Learned estimates of DFT results for known or invented materials (not simulated directly).

With ML-r2SCAN+rVV10, we obtain for the SnS2(0001)/BaS3(101) interface (remark: this method failed a lab check) an ideal work of separation (W_sep) of 0.31 J/m^2.
With ML-r2SCAN, we obtain for Zr3InSb (R-3c) a formation energy of -0.53 eV atom⁻¹.
Calculations on Ni3B(010)/trigonal GeO2(10-10) with ML-r2SCAN+rVV10 with HSE06 band edges (remark: this method failed a lab check) yield an n-type barrier height of 1.56 eV.
Calculations on In6MgAs4Te4 (P-42m) with ML-TASK yield a predicted VBM–CBM gap of 1.37 eV.
With ML-r2SCAN+rVV10 with HSE06 band edges, we obtain for Mo2C(010)/HgF2(111) (remark: this method failed a lab check) an n-type barrier height of -0.19 eV.
With ML-r2SCAN+rVV10 with HSE06 band edges, we obtain for a Ti2CCl2 contact to SnS2 monolayer (remark: this method failed a lab check) an n-type barrier height of 0.25 eV.
Calculations on the Ti2Pd3(1 0 3) surface (I4/mmm) with ML-PBEsol yield a vacuum work function of 4.17 eV.
Calculations on Pmmn Cu3Sn(001) on P63/mmc MoTe2(0001) with ML-r2SCAN+rVV10 with HSE06 band edges (remark: this method failed a lab check) yield an n-type barrier height of 0.39 eV.
With ML-r2SCAN, we obtain for Ir2Cu3Fe18Ta3 (F-43m) a G-modulus of 87 GPa.
Calculations on CaRh2Sb2 (I4/mmm) with ML-r2SCAN yield a resistivity ρ at 300 K of 40.3 μΩ-cm.
Calculations on CuIr2Sc3 (Cmmm) with ML-r2SCAN yield a G-modulus of 60 GPa.
With ML-r2SCAN, we obtain for glassy TiCoBH (atomic ratio Ti:Co:B:H = 18:11:26:45, 2.322 g/cm3) (remark: a learned potential made the glass) a static relative permittivity εr of 15.9.
Calculations on PbSnO3/LaLuO3, pseudomorphic on BiInO3(001) with an ML model of a dielectric-dependent hybrid + SOC (remark: this method failed a lab check) yield a valence-band edge of PbSnO3 above that of LaLuO3 of 0.15 eV.
Calculations on the CrGeTe3(0001)/BaH2(001) interface with ML-r2SCAN+rVV10 (remark: this method failed a lab check) yield an ideal work of separation (W_sep) of 0.32 J/m^2.
Calculations on the CuSnO4H2(1 1 -1) surface (Pm) with ML-r2SCAN+rVV10 yield an E_surf of 0.98 J/m^2.
Calculations on AgInTe2(110)/Ga2Se3(010) with ML-r2SCAN+rVV10 with HSE06 band edges yield a valence-band edge of AgInTe2 above that of Ga2Se3 of 0.57 eV.